A fitted model's guesses for real and hypothetical materials:

| crystal | theory | remark | result |
|---|---|---|---|
| YScO3/K0.5Na0.5NbO3 on CaTiO3(001) | an ML model of a dielectric-dependent hybrid + SOC | this method failed a lab check | valence band lineup (YScO3 measured from K0.5Na0.5NbO3) 0.04 eV |
| β-AlGaO3/β-Al0.25In0.25Ga1.5O3 heterojunction, coherently strained to (010)-oriented β-Al0.25Ga1.75O3 | an ML model of a dielectric-dependent hybrid + SOC | this method failed a lab check | valence band lineup (β-AlGaO3 measured from β-Al0.25In0.25Ga1.5O3) -0.03 eV |
| β-Al0.5In0.25Ga1.25O3/β-Al1.5In0.5O3 on β-AlGaO3(010) | an ML model of a dielectric-dependent hybrid + SOC | this method failed a lab check | valence band lineup (β-Al0.5In0.25Ga1.25O3 measured from β-Al1.5In0.5O3) 0.36 eV |
| NaTaO3/LaAl0.5Sc0.5O3 heterojunction, coherently strained to (001)-oriented LSAT | an ML model of a dielectric-dependent hybrid + SOC | this method failed a lab check | valence band lineup (NaTaO3 measured from LaAl0.5Sc0.5O3) -0.28 eV |
| β-Ga2O3/β-Al1.5In0.5O3 heterojunction, coherently strained to (001)-oriented β-Ga2O3 | an ML model of a dielectric-dependent hybrid + SOC | this method failed a lab check | valence band lineup (β-Ga2O3 measured from β-Al1.5In0.5O3) 0.27 eV |
| β-Al0.5In0.25Ga1.25O3/β-AlIn0.5Ga0.5O3 heterojunction, coherently strained to (−201)-oriented β-AlGaO3 | an ML model of a dielectric-dependent hybrid + SOC | this method failed a lab check | valence band lineup (β-Al0.5In0.25Ga1.25O3 measured from β-AlIn0.5Ga0.5O3) -0.09 eV |
| PbZrO3/KTaO3 heterojunction, coherently strained to (001)-oriented SrTiO3 | an ML model of a dielectric-dependent hybrid + SOC | this method failed a lab check | valence band lineup (PbZrO3 measured from KTaO3) 1.16 eV |
| β-Ga2O3/β-In0.5Ga1.5O3 heterojunction, coherently strained to (001)-oriented β-Al0.75In0.5Ga0.75O3 | an ML model of a dielectric-dependent hybrid + SOC | this method failed a lab check | valence band lineup (β-Ga2O3 measured from β-In0.5Ga1.5O3) -0.03 eV |
| NaNbO3/AgTaO3 on Sr0.5Pb0.5SnO3(001) | an ML model of a dielectric-dependent hybrid + SOC | this method failed a lab check | valence band lineup (NaNbO3 measured from AgTaO3) -0.31 eV |
| β-Al0.5Ga1.5O3/β-AlIn0.5Ga0.5O3 heterojunction, coherently strained to (−201)-oriented β-Al0.25Ga1.75O3 | an ML model of a dielectric-dependent hybrid + SOC | this method failed a lab check | valence band lineup (β-Al0.5Ga1.5O3 measured from β-AlIn0.5Ga0.5O3) -0.28 eV |
| β-Al1.25In0.25Ga0.5O3/β-Al0.5In0.25Ga1.25O3 heterojunction, coherently strained to (−201)-oriented β-Al0.5In0.25Ga1.25O3 | an ML model of a dielectric-dependent hybrid + SOC | this method failed a lab check | valence band lineup (β-Al1.25In0.25Ga0.5O3 measured from β-Al0.5In0.25Ga1.25O3) -0.27 eV |
| PbHfO3/Ba0.5Sr0.5Zr0.75Sn0.25O3 heterojunction, coherently strained to (001)-oriented BiSc0.75In0.25O3 | an ML model of a dielectric-dependent hybrid + SOC | this method failed a lab check | valence band lineup (PbHfO3 measured from Ba0.5Sr0.5Zr0.75Sn0.25O3) 1.34 eV |
| PbTiO3/SrZrO3 heterojunction, coherently strained to (001)-oriented BaTiO3 | an ML model of a dielectric-dependent hybrid + SOC | this method failed a lab check | valence band lineup (PbTiO3 measured from SrZrO3) 1.58 eV |
| KTa0.75Sb0.25O3/La0.5Y0.5LuO3 heterojunction, coherently strained to (001)-oriented Y0.5Bi0.5ScO3 | an ML model of a dielectric-dependent hybrid + SOC | this method failed a lab check | valence band lineup (KTa0.75Sb0.25O3 measured from La0.5Y0.5LuO3) -0.81 eV |
| LaScO3/Ba0.5Ca0.5ZrO3 on Ca0.5Pb0.5HfO3(001) | an ML model of a dielectric-dependent hybrid + SOC | this method failed a lab check | valence band lineup (LaScO3 measured from Ba0.5Ca0.5ZrO3) 0.56 eV |
| β-In0.25Ga1.75O3/β-Al1.5In0.5O3 heterojunction, coherently strained to (001)-oriented β-In0.25Ga1.75O3 | an ML model of a dielectric-dependent hybrid + SOC | this method failed a lab check | valence band lineup (β-In0.25Ga1.75O3 measured from β-Al1.5In0.5O3) 0.30 eV |
| NaSbO3/LaScO3 heterojunction, coherently strained to (001)-oriented LaGaO3 | an ML model of a dielectric-dependent hybrid + SOC | this method failed a lab check | valence band lineup (NaSbO3 measured from LaScO3) -0.95 eV |
| SrSnO3/BiScO3 heterojunction, coherently strained to (001)-oriented LaAlO3 | an ML model of a dielectric-dependent hybrid + SOC | this method failed a lab check | valence band lineup (SrSnO3 measured from BiScO3) -1.77 eV |
| BaTiO3/PbZrO3 heterojunction, coherently strained to (001)-oriented AgNbO3 | an ML model of a dielectric-dependent hybrid + SOC | this method failed a lab check | valence band lineup (BaTiO3 measured from PbZrO3) -0.60 eV |
| β-AlGaO3/β-Al1.5In0.25Ga0.25O3 heterojunction, coherently strained to (010)-oriented β-Al0.5Ga1.5O3 | an ML model of a dielectric-dependent hybrid + SOC | this method failed a lab check | valence band lineup (β-AlGaO3 measured from β-Al1.5In0.25Ga0.25O3) 0.19 eV |
| LaGaO3/BaTiO3 heterojunction, coherently strained to (001)-oriented KNbO3 | an ML model of a dielectric-dependent hybrid + SOC | this method failed a lab check | valence band lineup (LaGaO3 measured from BaTiO3) -0.28 eV |
| β-In0.25Ga1.75O3/β-AlGaO3 heterojunction, coherently strained to (−201)-oriented β-Al1.25Ga0.75O3 | an ML model of a dielectric-dependent hybrid + SOC | this method failed a lab check | valence band lineup (β-In0.25Ga1.75O3 measured from β-AlGaO3) 0.40 eV |
| Na0.5Ag0.5NbO3/SrTiO3 heterojunction, coherently strained to (001)-oriented AgTaO3 | an ML model of a dielectric-dependent hybrid + SOC | this method failed a lab check | valence band lineup (Na0.5Ag0.5NbO3 measured from SrTiO3) 0.42 eV |
| LaScO3/YGa0.25Lu0.75O3 heterojunction, coherently strained to (001)-oriented PrScO3 | an ML model of a dielectric-dependent hybrid + SOC | this method failed a lab check | valence band lineup (LaScO3 measured from YGa0.25Lu0.75O3) -0.39 eV |
| β-In0.25Ga1.75O3/β-Al0.75Ga1.25O3 heterojunction, coherently strained to (−201)-oriented β-Al1.5Ga0.5O3 | an ML model of a dielectric-dependent hybrid + SOC | this method failed a lab check | valence band lineup (β-In0.25Ga1.75O3 measured from β-Al0.75Ga1.25O3) 0.32 eV |
| La0.5Y0.5ScO3/LaAl0.75Y0.25O3 heterojunction, coherently strained to (001)-oriented LaAlO3 | an ML model of a dielectric-dependent hybrid + SOC | this method failed a lab check | valence band lineup (La0.5Y0.5ScO3 measured from LaAl0.75Y0.25O3) 0.08 eV |
| K0.5Ag0.5NbO3/PbSnO3 heterojunction, coherently strained to (001)-oriented CaTiO3 | an ML model of a dielectric-dependent hybrid + SOC | this method failed a lab check | valence band lineup (K0.5Ag0.5NbO3 measured from PbSnO3) 0.03 eV |
| NaTaO3/AgTa0.25Sb0.75O3 heterojunction, coherently strained to (001)-oriented PbSnO3 | an ML model of a dielectric-dependent hybrid + SOC | this method failed a lab check | valence band lineup (NaTaO3 measured from AgTa0.25Sb0.75O3) -0.50 eV |
| β-Al1.25In0.5Ga0.25O3/β-Al1.5In0.25Ga0.25O3 on β-Al0.5In0.5GaO3(010) | an ML model of a dielectric-dependent hybrid + SOC | this method failed a lab check | valence band lineup (β-Al1.25In0.5Ga0.25O3 measured from β-Al1.5In0.25Ga0.25O3) 0.03 eV |
| β-Al1.5In0.5O3/β-Al0.5Ga1.5O3 on β-Al0.75Ga1.25O3(−201) | an ML model of a dielectric-dependent hybrid + SOC | this method failed a lab check | valence band lineup (β-Al1.5In0.5O3 measured from β-Al0.5Ga1.5O3) 0.06 eV |
| β-In0.25Ga1.75O3/β-Al1.25Ga0.75O3 on β-Ga2O3(001) | an ML model of a dielectric-dependent hybrid + SOC | this method failed a lab check | valence band lineup (β-In0.25Ga1.75O3 measured from β-Al1.25Ga0.75O3) 0.19 eV |
| β-Al1.25In0.5Ga0.25O3/β-Al1.25Ga0.75O3 heterojunction, coherently strained to (−201)-oriented β-Al0.75Ga1.25O3 | an ML model of a dielectric-dependent hybrid + SOC | this method failed a lab check | valence band lineup (β-Al1.25In0.5Ga0.25O3 measured from β-Al1.25Ga0.75O3) 0.50 eV |